compound  theory  remark  Young's modulus [GPa]
amorphous As49Sb16Te35  ML-r2SCAN+rVV10  a learned potential made the glass  23.4
amorphous Al₀.₆₂Y₀.₃₁Ca₀.₀₇O₁.₄₆₅  ML-r2SCAN+rVV10  a learned potential made the glass  121
amorphous Si₀.₅₅Na₀.₂₃Sr₀.₁₃Y₀.₀₉O₁.₄₈  ML-r2SCAN+rVV10  a learned potential made the glass  62
amorphous Fe₀.₆Al₀.₄  ML-DFT (r2SCAN)  a learned potential made the glass; the modulus is about 15% above a fully relaxed glass's  136
amorphous Se₆₃Zr₃₇  ML-r2SCAN+rVV10  a learned potential made the glass  52.7
amorphous Al₀.₇₇W₀.₁₃Si₀.₁O₁.₇₄₅  ML-r2SCAN+rVV10  a learned potential made the glass  118
amorphous Zr₀.₅₅Ca₀.₁₈Ba₀.₁₆Si₀.₁₁OxNy (N/(N+O) = 0.39)  ML-r2SCAN+rVV10  a learned potential made the glass  96
amorphous S₂₁Sb₄Si₇₅  ML-r2SCAN+rVV10  a learned potential made the glass  70
amorphous Si₀.₅₁Te₀.₃₈Ca₀.₁₁O₁.₈₉  ML-r2SCAN+rVV10  a learned potential made the glass  54
amorphous B₅Hf₉₁Ti₄  ML-DFT (r2SCAN)  a learned potential made the glass; the modulus is about 15% above a fully relaxed glass's  90
amorphous N37C51B12 at 2.179 g/cm³  ML-r2SCAN+rVV10  a learned potential made the glass  198
amorphous Ir₂₉Mg₂₆Ti₄₅  ML-DFT (r2SCAN)  a learned potential made the glass; the modulus is about 15% above a fully relaxed glass's  99
amorphous Ta₀.₄₁Bi₀.₃₁Nb₀.₂₈O₂.₁₉  ML-r2SCAN+rVV10  a learned potential made the glass  69
amorphous In₃₈Se₅₀Sn₁₂  ML-r2SCAN+rVV10  a learned potential made the glass  34.4
amorphous La41Te59  ML-r2SCAN+rVV10  a learned potential made the glass  38.5
amorphous Y42Si40Hf18 oxide  ML-r2SCAN+rVV10  a learned potential made the glass  102
amorphous Hf₀.₈Al₀.₁Zr₀.₁O₁.₉₅  ML-r2SCAN+rVV10  a learned potential made the glass  151
amorphous Y97H3 at 2.771 g/cm³  ML-r2SCAN+rVV10  a learned potential made the glass  62
a-Zn43.6Sn2.4W1.4O52.6  ML-r2SCAN+rVV10  a learned potential made the glass  92
amorphous Mg83Ni17 oxide  ML-r2SCAN+rVV10  a learned potential made the glass  122
amorphous Ca₀.₅₇La₀.₄₃O₁.₂₁₅  ML-r2SCAN+rVV10  a learned potential made the glass  69
amorphous Ti₀.₆₉La₀.₃₁O₁.₈₄₅  ML-r2SCAN+rVV10  a learned potential made the glass  105
amorphous Hf₀.₈₆Si₀.₁₄O₂  ML-r2SCAN+rVV10  a learned potential made the glass  138
amorphous As₁₀La₂₇Se₆₃  ML-r2SCAN+rVV10  a learned potential made the glass  36.3